Surrogate-model predictions

According to estimated HSE06, the Li_Hf-Li_i pair in monoclinic HfO2 (remark: shallow levels aren't counted) has a transition level below conduction band (0/-2) of 4.25 eV. At the ML-predicted HSE06 level, the nearest-neighbour configuration of the Si_i defect and a single P atom replacing Si in c-Si (remark: shallow levels aren't counted) shows a thermodynamic +3/+1 level above the valence band of 0.03 eV. According to ML-estimated HSE06, Zn on the Si sublattice in the first coordination shell of the Si vacancy in 4H-SiC (remark: shallow levels aren't counted) has a location of ε(-2/-3) above the valence band edge of 2.17 eV. According to ML-predicted HSE06, Te substituting for O beside Re in place of one Zr atom in monoclinic ZrO2 [P21/c] (remark: shallow levels aren't counted) has a -2/-3 charge-state transition energy above the VBM of 5.04 eV. At the estimated HSE06 level, Si on Al's site next to interstitial Cu in α-Al2O3 shows a fixed-charge binding energy for Si_Al(+1) + Cu_i(+1) → Si_Al–Cu_i(+2) of -0.18 eV.